compound, functional, remark, work of separation [J/m²]
bilayer TaRuSe4, ML-r2SCAN+rVV10, this method failed a lab check, 0.360
bilayer LaOI, ML-r2SCAN+rVV10, this method failed a lab check, 0.257
OsCu2Se4 bilayer, ML-r2SCAN+rVV10, this method failed a lab check, 0.387
bilayer NbTe5, ML-r2SCAN+rVV10, this method failed a lab check, 0.313
YHCl2 bilayer, ML-r2SCAN+rVV10, this method failed a lab check, 0.192
CrBr3 bilayer, ML-r2SCAN+rVV10, this method failed a lab check, 0.202
NbS2Br2 bilayer, ML-r2SCAN+rVV10, this method failed a lab check, 0.224
NbCoTe2 bilayer, ML-r2SCAN+rVV10, this method failed a lab check, 0.372
HfZrSe4 bilayer, ML-r2SCAN+rVV10, this method failed a lab check, 0.285
BaSnF4 bilayer, ML-r2SCAN+rVV10, this method failed a lab check, 0.322
bilayer As2S3 (group 2), ML-r2SCAN+rVV10, this method failed a lab check, 0.261
ReOBr bilayer, ML-r2SCAN+rVV10, this method failed a lab check, 0.261
ZrTeO bilayer, ML-r2SCAN+rVV10, this method failed a lab check, 0.309
bilayer SH, ML-r2SCAN+rVV10, this method failed a lab check, 0.285
Ta2NiS6 bilayer, ML-r2SCAN+rVV10, this method failed a lab check, 0.328
HfGeTe4 bilayer, ML-r2SCAN+rVV10, this method failed a lab check, 0.345